Output of a DFT surrogate for possibly hypothetical materials

Br₁₅Cl₅Cs₁₂Ni₄ (space group C2/m); ML-r2SCAN; hole mass 16.6 m_e
NaSe₂Tb (space group R-3m); ML-r2SCAN+rVV10; bulk modulus 44.7 GPa
CuGe₆LiN₈Ti₆ (space group C2); ML-r2SCAN; bulk modulus 143 GPa
InPdY (02-21) (space group R-3); ML-r2SCAN; work function 3.71 eV
FeNa₅S₂₀Se₂W₅ (space group I4₁/a); ML-r2SCAN+rVV10; electron effective mass 9.2 m_e
AlO₆SeY (space group P2₁/m); ML-r2SCAN+rVV10; formation energy -2.40 eV/atom
CaN₃Ta₂ (010) (space group Immm); ML-r2SCAN; adsorption energy of H by r2SCAN -0.60 eV
HO₄PSn (012) (space group P2₁/c); ML-r2SCAN+rVV10; ionization potential 6.33 eV
N₂O₇Ti (space group C2/m), neutral V_O, under oxygen-rich conditions; ML-r2SCAN; formation energy 0.70 eV
WSSe monolayer (Se side down) contacted by iridium(100); ML-r2SCAN+rVV10 with HSE06 band edges (remark: this method failed a lab check); electron barrier 1.12 eV
Al₂IrRh₂ (112) (space group I4/mmm); ML-r2SCAN+rVV10; work function 4.84 eV
As₂K₃Te₄ (space group P2₁/c); ML-r2SCAN; electronic permittivity by r2SCAN 6.31
half-Heusler NdPdBi(100)/hexagonal tungsten diselenide (0001) stack, coincidence cell 2; ML-r2SCAN+rVV10 with HSE06 band edges (remark: 4f levels left out); valence offset (film less substrate) 1.31 eV
C₁₂H₂₈N₆NiS₂ (111) (space group P-1), from the bulk band edges; ML-HSE06; ionization potential 5.26 eV
monolayer BiOCl on TiS2; ML-r2SCAN+rVV10; unrelaxed work of separation 0.22 J/m²
VPd14Zn (space group P4/mmm); ML-r2SCAN; formation energy -0.17 eV/atom